Estimates, from a fitted model

# ML-estimated band gap [eV]; ML-estimated bulk modulus [GPa]; ML-estimated melting point [kelvins]; ML-estimated heat of formation [eV/atom]; ML-estimated Debye temperature θ_D [K]
Ag3YS3: 1.80 62 1298 -0.93 220
CdAg2SiS4: 2.72 61 1206 -0.57 230
AgLaGeSe4: 1.93 39.5 1182 -1.02 200
Sn0.3Si0.7: 0.77 76 1097 0.05 390
Ag0.08Na1.92ZnGe2S6: 2.97 29.2 916 -0.83 250
Mo0.8W0.2S0.62Se1.38: 1.66 52 1442 -0.80 270
V4CaO6Cl10: 2.24 15.4 471 -1.84 210
Ga0.05In0.95As: 0.45 59 1145 -0.29 250
AgZnAlSe3: 2.48 60 1308 -0.77 230
Sc2Ce2Se2O5: 2.01 111 2070 -3.39 360
Cu3Ti5Cs2O14: 2.18 82 1653 -2.56 400
Mg4CO6: 6.95 117 1772 -2.77 700
Hg0.99Cd0.01Cl2: 4.42 15.7 551 -0.77 110
Sr4Ga5AgSe12: 2.25 42.9 1240 -1.30 220
PdNaS2: 1.25 39.3 975 -0.73 250
Ga2Cu0.6Ag0.4S3.5: 2.41 65 1304 -0.79 300